Surrogate-model predictions

YRh2 (111)/HoTl (111) interface; ML-r2SCAN+rVV10; interfacial work of separation 3.53 J/m^2
film of Zr (0001) on RuO2 (100); ML-r2SCAN+rVV10 (remark: this method has passed no lab check, and failed one on pairs that react); interfacial work of separation 5.8 J/m^2
Ta3Al2C (100)/MgAu (110) interface; ML-r2SCAN+rVV10; interfacial work of separation 2.59 J/m^2
Ibam SiS2(010) on R-3m Bi2Te3(0001); ML-r2SCAN+rVV10; interfacial work of separation 0.2 J/m^2